A fitted model's guesses (not calculations)

With ML-r2SCAN+rVV10, we obtain for Pb5In3Na3KBr23 [#2] a ΔE(VB1–VB2) of 0.012 eV.
Calculations on Tl3SbY2Te6 [#12] with ML-r2SCAN+rVV10 yield a ΔE(VB1–VB2) of 0.751 eV.
Calculations on SeOCl2 [#52] with ML-r2SCAN+rVV10 yield a ΔE(VB1–VB2) of 0.002 eV.
Calculations on PrBO3 [#167] with ML-r²SCAN yield a ΔE(VB1–VB2) of 0.174 eV.
With ML-r2SCAN+rVV10, we obtain for C13H3BBr6F2N2Se [#2] a ΔE(VB1–VB2) of 0.143 eV.
With ML-r²SCAN, we obtain for Al3Ti2Sc7Sr8S27 [#13] a ΔE(VB1–VB2) of 0.002 eV.
Calculations on Bi2BSe4Cl [#12] with ML-r2SCAN+rVV10 yield a ΔE(VB1–VB2) of 0.258 eV.
Calculations on RhCu2CdSc2Rb3Br18 [#2] with ML-r2SCAN+rVV10 yield a ΔE(VB1–VB2) of 0.042 eV.
Calculations on Sc6Te2Se4O3 [#160] with ML-r²SCAN yield a ΔE(VB1–VB2) of 0.039 eV.
With ML-r²SCAN, we obtain for BiCu3Te3 [#148] a ΔE(VB1–VB2) of 0.016 eV.
Calculations on NbSeTeBr2 [P-1] with ML-r2SCAN+rVV10 yield a ΔE(VB1–VB2) of 0.540 eV.
Calculations on WNaO3F [#36] with ML-r²SCAN yield a ΔE(VB1–VB2) of 0.013 eV.
Calculations on Hf2O9As2 [#64] with ML-r²SCAN yield a ΔE(VB1–VB2) of 0.002 eV.
Calculations on ordered Ba0.5Sr0.5GeSe2 [#227] with ML-r2SCAN+rVV10 yield a ΔE(VB1–VB2) of 0.027 eV.
Calculations on Sr10Ba5Se9O6 [#2] with ML-r2SCAN+rVV10 yield a ΔE(VB1–VB2) of 0.006 eV.
Calculations on Mg2H18Rh2C15S3O6 [P-1] with ML-r2SCAN+rVV10 yield a ΔE(VB1–VB2) of 0.124 eV.